compound  space group  case  functional  remark  result
KO₂Tl  R3̄m  Sr_{K}, in the growth that favours it most  ML-r2SCAN with HSE06 band edges  further charges may be stable  E_f(q = +1, EF = E_VBM) -1.56 eV
CaSiN₂ (calcium silicon nitride)  P2₁/c  -  ML-r²SCAN  -  average LO phonon energy 61.4 meV